Estimates, from a fitted model

# ML-estimated volume per atom [Å³]; ML-estimated melting point [K]; ML-estimated volume modulus [GPa]
SrY6Al2S13 is 22.0, 1654, 72
NaSrPO4 (No. 62) is 12.82, 1599, 72
TiGa is 15.97, 1736, 116
AlCuH8Cl4O4 is 12.66, 471, 19.3
Nd4Co4Sb is 21.9, 1207, 64
CaSi4O9 is 11.64, 1650, 137
BeAl1.99Cr0.01O4 is 8.13, 2232, 246
FBr is 21.9, 250, 9.6